Approximate values from a learned model for materials that may not exist.

Ra4Ni3Sc(As2O7)4 (#1) by ML-r²SCAN+U → bulk modulus B0 62 GPa
Ca3OsV8O16 (#5) by ML-r²SCAN+U → bulk modulus B0 149 GPa
La6MgSnAs4 (#127) by ML-r²SCAN+rVV10 → bulk modulus B0 64 GPa
PuRuB2 (#62) by ML-r2SCAN → bulk modulus B0 197 GPa
BaSrAg4 (P6/mmm) by ML-r2SCAN → bulk modulus B0 37.6 GPa
K6I5Br (C2/m) by ML-r²SCAN+rVV10 → bulk modulus B0 13.9 GPa
Sr4Cd3F14 (#148) by ML-r2SCAN → bulk modulus B0 82 GPa
ZnAuAl2 (P4/mmm) by ML-r2SCAN → bulk modulus B0 107 GPa
La6Ca23Ir (#225) by ML-r2SCAN → bulk modulus B0 18.9 GPa
Sr2Pt4Ga3Ge (#115) by ML-r2SCAN → bulk modulus B0 108 GPa
La5Bi2Se2 (#64) by ML-r²SCAN+rVV10 → bulk modulus B0 58 GPa
MgZnPN3 (#9) by ML-r2SCAN → bulk modulus B0 175 GPa
LuScAl4Au4 (#65) by ML-PBEsol → bulk modulus B0 118 GPa
Mo4H3IO8 (#160) by ML-r²SCAN+U → bulk modulus B0 51.8 GPa
La7Si4IO21 (#158) by ML-r²SCAN+U → bulk modulus B0 123 GPa
Ti2MnAl2Cu5IrPt (#115) by ML-PBEsol → bulk modulus B0 178 GPa
ScGa13Sb14 (#146) by ML-r²SCAN+rVV10 → bulk modulus B0 53 GPa
Ca2YCu2Rh2O10 (#156) by ML-r²SCAN+U → bulk modulus B0 164 GPa
Ti6MoBi2 (#189) by ML-PBEsol → bulk modulus B0 118 GPa
Ga3Sb9Rh4O24 (#2) by ML-r2SCAN → bulk modulus B0 81 GPa
Y3ZnC (#62) by ML-r2SCAN → bulk modulus B0 73 GPa
Li6Ag2Sn (#164) by ML-r2SCAN → bulk modulus B0 34.1 GPa
GaSi3 (#53) by ML-r2SCAN → bulk modulus B0 83 GPa
Ca2NiAu (#38) by ML-r2SCAN → bulk modulus B0 50.1 GPa